Estimates for ideal, clean interfaces

Task: estimate the ML-predicted r²SCAN+rVV10 result for a film of Ti₂GaN (0001) [P6₃/mmc] on Bi₂O₃ (010) [P2₁/c] (remark: this method failed a lab check: work of separation).
Answer: separation work 2.22 J/m²

Q: What does ML-predicted r²SCAN+rVV10 give for a film of MgPd (111) [Pm-3m] on NiSi₂ (111) [Fm-3m]?
A: The separation work is 2.67 J/m².

Q: What does ML-predicted r²SCAN+rVV10 give for a film of FeNi (101) [P4/mmm] on Mo₃Si (100) [Pm-3n]?
A: The separation work is 4.39 J/m².

Q: What does ML-predicted r²SCAN+rVV10 give for Cmcm TaB(001) on Cmcm Pd3S(001)?
A: The separation work is 4.43 J/m².

Task: estimate the ML-predicted r²SCAN+rVV10 result for a film of Nb₃Ge (110) [Pm-3n] on PbF₂ (110) [Fm-3m] (remark: this method failed a lab check: work of separation).
Answer: separation work 2.03 J/m²

Q: What does ML-predicted r²SCAN+rVV10 give for a film of TiC (100) [Fm-3m] on Bi₂MgO₆ (100) [P4₂/mnm] (remark: this method failed a lab check: work of separation)?
A: The separation work is 3.37 J/m².

Task: estimate the ML-predicted r²SCAN+rVV10 result for a film of Ni₂Ge (001) [Pnma] on Ba₃SiO₅ (112) [I4/mcm] (remark: this method failed a lab check: work of separation).
Answer: separation work 0.73 J/m²

Q: What does ML-predicted r²SCAN+rVV10 give for Nb (110) on a MoB (112) substrate (remark: this method has passed no lab check, and failed one on pairs that react)?
A: The ideal work of separation (W_sep) is 4.77 J/m².